Machine-learning estimates, not calculations

Compound; Symmetry; System; Functional; Migration barrier [eV]
gallium monophosphide; -; tantalum diffusing interstitially, charge state +2; ML-estimated r²SCAN; 1.68
Al2O3; R-3c; Pt migration by the interstitial mechanism, corundum, charge +4; estimated r²SCAN; 4.39
zinc(II) sulfide; No. 216; platinum diffusing interstitially, zinc-blende, charge state 0; estimated r²SCAN; 0.83
WSe2; P63/mmc; B migration by the interstitial mechanism, bulk 2H, charge +3; surrogate r²SCAN; 1.11
lanthanum(III) oxide; No. 164; carbon diffusing interstitially, hexagonal, charge state 0; estimated r²SCAN; 1.52
cobalt disilicide; No. 225; silicon-vacancy-assisted migration of silicon-site cadmium, fluorite-type; ML-estimated r²SCAN; 2.01
carborundum; No. 216; silicon-vacancy-assisted migration of silicon-site niobium, 3C, charge state +4; ML-r²SCAN; 5.17
zirconium oxide; No. 137; palladium diffusing interstitially, tetragonal, charge state +1; ML-r²SCAN; 1.66
ordered Si₀.₅Ge₀.₅; No. 216; vanadium diffusing interstitially, ordered zinc-blende, charge state -1; ML-predicted r²SCAN; 1.22
zinc monoselenide; -; bromine diffusing interstitially, charge state +1; surrogate r²SCAN; 0.73
gallium monoarsenide; -; hafnium diffusing interstitially, charge state +4; ML-predicted r²SCAN; 2.18
zinc telluride; -; molybdenum diffusing interstitially, charge state +1; ML-predicted HSE; 0.68
trisilicon tetranitride; No. 176; sulfur diffusing interstitially, β-phase, charge state +2; ML-r²SCAN; 0.66
hafnium(IV) silicate; No. 141; argon diffusing interstitially, zircon-type, charge state 0; ML-r²SCAN; 0.15
gallium mononitride; -; titanium diffusing interstitially, charge state +4; ML-estimated r²SCAN; 1.77
cadmium(II) telluride; -; tellurium-vacancy-assisted migration of tellurium-site silicon, charge state -2; estimated HSE; 1.82